amorphous SiO2 covered by MgPd / ML-r2SCAN (remark: a learned potential made the glass; this method failed a lab check) / effective work function (EWF) 3.50 eV
amorphous HfO2 covered by crystalline Ru3HfN4 / ML-r2SCAN (remark: a learned potential made the glass; this method failed a lab check) / effective work function (EWF) 4.10 eV
Ir3Rh on amorphous HfO2 / ML-r2SCAN (remark: a learned potential made the glass; this method failed a lab check) / effective work function (EWF) 4.75 eV
amorphous SiO2 covered by Zr3Ca / ML-r2SCAN (remark: a learned potential made the glass; this method failed a lab check) / effective work function (EWF) 3.00 eV
amorphous ZrO2 covered by Ru3Bi / ML-r2SCAN (remark: a learned potential made the glass; this method failed a lab check) / effective work function (EWF) 4.35 eV
amorphous HfSiO4 covered by Zn3Cd / ML-r2SCAN (remark: a learned potential made the glass; this method failed a lab check) / effective work function (EWF) 4.04 eV
amorphous SiO2 covered by PtNi / ML-r2SCAN (remark: a learned potential made the glass; this method failed a lab check) / effective work function (EWF) 4.79 eV
amorphous Al2O3 covered by NbW, with 7 interfacial O atoms per nm² / ML-r2SCAN (remark: a learned potential made the glass; this method failed a lab check) / effective work function (EWF) 4.62 eV
crystalline Sc on amorphous ZrO2 / ML-r2SCAN (remark: a learned potential made the glass; this method failed a lab check) / effective work function (EWF) 3.49 eV
amorphous HfO2 covered by crystalline Ta3MoN4 / ML-r2SCAN (remark: a learned potential made the glass; this method failed a lab check) / effective work function (EWF) 4.76 eV
amorphous ZrO2 covered by largely disordered TcNi / ML-r2SCAN (remark: a learned potential made the glass; this method failed a lab check) / effective work function (EWF) 4.31 eV
amorphous Al2O3 covered by crystalline HfRu / ML-r2SCAN (remark: a learned potential made the glass; this method failed a lab check) / effective work function (EWF) 3.91 eV
amorphous ZrO2 covered by crystalline Zn3AuN4 / ML-r2SCAN (remark: a learned potential made the glass; this method failed a lab check) / effective work function (EWF) 4.18 eV
amorphous Al2O3 covered by crystalline Nb3YN4, with 2 interfacial O atoms per nm² / ML-r2SCAN (remark: a learned potential made the glass; this method failed a lab check) / effective work function (EWF) 4.24 eV
amorphous HfSiO4 covered by ZnMo / ML-r2SCAN (remark: a learned potential made the glass; this method failed a lab check) / effective work function (EWF) 4.09 eV
BaCr on amorphous HfO2 / ML-r2SCAN (remark: a learned potential made the glass; this method failed a lab check) / effective work function (EWF) 3.29 eV
amorphous HfSiO4 covered by Zr3W, with 2 interfacial O atoms per nm² / ML-r2SCAN (remark: a learned potential made the glass; this method failed a lab check) / effective work function (EWF) 3.94 eV
amorphous Al2O3 covered by Sr3Mn / ML-r2SCAN (remark: a learned potential made the glass; this method failed a lab check) / effective work function (EWF) 3.29 eV
amorphous Al2O3 covered by crystalline Mo3WN4, with 7 interfacial O atoms per nm² / ML-r2SCAN (remark: a learned potential made the glass; this method failed a lab check) / effective work function (EWF) 5.78 eV
amorphous HfO2 covered by largely disordered AgPb / ML-r2SCAN (remark: a learned potential made the glass; this method failed a lab check) / effective work function (EWF) 4.08 eV
amorphous ZrO2 covered by Ir3Os / ML-r2SCAN (remark: a learned potential made the glass; this method failed a lab check) / effective work function (EWF) 4.74 eV
AuY on amorphous Al2O3 / ML-r2SCAN (remark: a learned potential made the glass; this method failed a lab check) / effective work function (EWF) 3.48 eV
amorphous HfO2 covered by La3Co / ML-r2SCAN (remark: a learned potential made the glass; this method failed a lab check) / effective work function (EWF) 3.29 eV
Zr3Ir on amorphous ZrO2 / ML-r2SCAN (remark: a learned potential made the glass; this method failed a lab check) / effective work function (EWF) 3.67 eV